# Values estimated by a neural network for known or invented materials (not simulated directly)

When amorphous Zn–Mg–Y–O (30.6 at.% Zn, 8.6 at.% Mg, 8.6 at.% Y and 52.2 at.% O) is calculated with ML-DFT (r2SCAN) (remark: a learned potential made the glass), the static dielectric constant is 13.3.